# Approximate values from a learned model for real and hypothetical materials (not first-principles results)

With ML-r²SCAN+rVV10, we obtain for non-crystalline HfZrBaOx (Hf:Zr:Ba = 51:25:24) (remark: a learned potential made the glass) a density of 7.18 g/cm^3.
With ML-r²SCAN+rVV10, we obtain for non-crystalline Pb–Sb–Te–Se (11 at.% Pb, 33 at.% Sb, 32 at.% Te and 24 at.% Se) (remark: a learned potential made the glass) a Young's modulus E of 21.5 GPa.
With ML-r²SCAN+rVV10, we obtain for TiC(100)/monoclinic ZrO2(11-1) (remark: this method failed a lab check) an ideal work of separation of 1.31 J/m2.
Calculations on BaAu3GaS4 (space group P21/c) with ML-r²SCAN yield a r2SCAN-BTE orientationally averaged lattice thermal conductivity at 300 K in the isotopically pure limit of 0.66 W/(m·K).
Calculations on single-layer BiOCl contacted by VN(100) with ML-r²SCAN+rVV10 with HSE06 band edges (remark: this method failed a lab check) yield an n-type Schottky barrier of -0.39 eV.
Calculations on non-crystalline Al-Si-La-O-N (cation ratio Al:Si:La = 59:39:2, N/(N+O) = 0.2) with an ML model of a learned potential yield a density of 2.89 g/cm^3.
With ML-r²SCANh, we obtain for a neutral vacancy on the Se sublattice in Bi2LiSr2CsSe3 (space group Cm, no. 8) (Se-rich regime) a ΔEf of 3.80 eV.
With ML-r²SCAN+U, we obtain for NbCoSbWO8 (space group P21/m, no. 11) a me* of 2.52 mₑ.